Rough figures, taken from calculations and perturbed at random

Calculations on the complex formed by a Ga-on-Si substitution and a B-on-Si substitution (Ga_Si–B_Si) in 4H-carborundum with approximate DFT-HSE06 yield a charge-state transition level (0/1−) referenced to the VBM of 0.77 eV.
Calculations on La on Hf's site next to La on Hf's site in HfO2 (Pca21) with approximate DFT-HSE06 (remark: the host may rearrange around La_Hf–La_Hf(+1); the host may rearrange around La_Hf(+1)) yield an association energy (energy cost of separating the pair) for (La_Hf-La_Hf)^{•} formed from La_Hf^{×} + La_Hf^{•} of 0.48 eV.